Surrogate-model predictions

## polar orthorhombic HfO2, Cd on Hf's site next to P on Hf's site
estimated HSE06 results
binding energy (positive if they attract) (Cd_Hf(-1) + P_Hf(+1) → Cd_Hf–P_Hf(0)): 0.74 eV